Neural-network predictions for materials that may not exist (not first-principles results)

[ML-HSE06] Cl3LaSe in C2/c: electronic dielectric constant = 3.69
[ML-r2SCAN+rVV10] glassy InSbTe (atomic ratio In:Sb:Te = 34:53:13) (remark: a learned potential made the glass): formation energy relative to the pure elements = -0.04 eV/atom
[ML-r2SCAN+rVV10] Rb3TaTe4 in I-43m: predicted VBM–CBM gap = 1.62 eV
[ML-r²SCAN] PtCuMg in P4/nmm: shear modulus = 50 GPa